Predictions of a model fitted to DFT (not first-principles results)

The (010) surface of HfTiRu (space group Amm2) was studied in ML-DFT-r2SCAN, where its E_ads(H) from r2SCAN equals -1.23 eV. TaRu2W2Ga10 (110) (space group I4/mmm) was studied in an ML model of the study of adsorption in HSE06 (starting from r2SCAN's structures), where its energy of adsorption of HCOO from the Heyd–Scuseria–Ernzerhof (HSE06) functional equals -1.89 eV.